# Neural-network predictions for real and hypothetical materials (not simulated directly)

When Sn₂PtMg (Cmcm, #63) is calculated with ML-r2SCAN, the estimated electronic band gap E_g with SOC included is 0.00 eV.
We ran ML-r2SCAN+rVV10 on Zr2Co2SnTe (P-4m2) and found that its estimated electronic band gap E_g with SOC included is 1.05 eV.